Machine-learning estimates, not calculations

{"compound": "Pd3Sn(110) covered by Nb3S4(10-10)", "method": "ML-predicted r²SCAN+rVV10", "W_sep [J/m²]": 1.94}
{"compound": "P63/mmc La(0001) on P42/mnm CrO2(100)", "method": "ML-predicted r²SCAN+rVV10", "W_sep [J/m²]": 3.9}
{"compound": "rhombohedral InSe(0001) covered by Co2FeAl(111)", "method": "ML-predicted r²SCAN+rVV10", "remark": "this method failed a lab check: work of separation", "W_sep [J/m²]": 1.53}
{"compound": "TaB(101)/Cd(0001) interface", "method": "ML-predicted r²SCAN+rVV10", "remark": "this method has passed no lab check, and failed one on pairs that react", "W_sep [J/m²]": 2.22}
{"compound": "BP(100) covered by Rb2CaH4(001)", "method": "ML-predicted r²SCAN+rVV10", "W_sep [J/m²]": 1.46}
{"compound": "LuPd(110) covered by PtCoO2(0001)", "method": "ML-predicted r²SCAN+rVV10", "W_sep [J/m²]": 5.28}
{"compound": "MnTiO3(10-14) covered by Ti(0001)", "method": "ML-predicted r²SCAN+rVV10", "remark": "this method failed a lab check: work of separation", "W_sep [J/m²]": 3.28}
{"compound": "YSi(111)/Cd(0001) interface", "method": "ML-predicted r²SCAN+rVV10", "remark": "this method has passed no lab check, and failed one on pairs that react", "W_sep [J/m²]": 1.33}
{"compound": "NbC(100) covered by TiH2(112)", "method": "ML-predicted r²SCAN+rVV10", "W_sep [J/m²]": 2.16}
{"compound": "IrO2(101)/Be(0001) interface", "method": "ML-predicted r²SCAN+rVV10", "remark": "this method has passed no lab check, and failed one on pairs that react", "W_sep [J/m²]": 4.66}
{"compound": "Cs2TeCl6(110) covered by ZrS3(001)", "method": "ML-predicted r²SCAN+rVV10", "W_sep [J/m²]": 0.16}
{"compound": "I4/mmm Hf3Te2(001) on Pnnm CuSe2(010)", "method": "ML-predicted r²SCAN+rVV10", "W_sep [J/m²]": 0.37}
{"compound": "P63/mmc Zn(0001) on Fm-3m SrTe(100)", "method": "ML-predicted r²SCAN+rVV10", "remark": "this method failed a lab check: work of separation", "W_sep [J/m²]": 0.58}
{"compound": "V3Sn(100) covered by Ti6O(10-10)", "method": "ML-predicted r²SCAN+rVV10", "W_sep [J/m²]": 4.43}
{"compound": "trigonal SiO2(10-11) covered by HoRh(110)", "method": "ML-predicted r²SCAN+rVV10", "remark": "this method failed a lab check: work of separation", "W_sep [J/m²]": 3.17}
{"compound": "IrF3(01-12) covered by Ti3Se4(10-10)", "method": "ML-predicted r²SCAN+rVV10", "remark": "this method failed a lab check: work of separation", "W_sep [J/m²]": 1.91}